Crystal	System	Functional	Heat of solution from its element [eV]
face-centered tetragonal In	dilute Mn impurity	ML-r2SCAN	0.41